# Surrogate-model predictions for known or invented materials (not simulated directly)

compound & method & remark & result \\
\hline
rhombohedral LiCoO₂ (101̄4)/monoclinic LuNbO₄ (010) interface & ML-r²SCAN+rVV10 with HSE06 band edges & - & valence band discontinuity ΔEv (positive if higher in LiCoO₂) 1.81 eV \\
monolayer GeS contacted by PtTe₂ & ML-r²SCAN+rVV10 with HSE06 band edges & this method failed a lab check & Schottky barrier to the conduction band 1.18 eV \\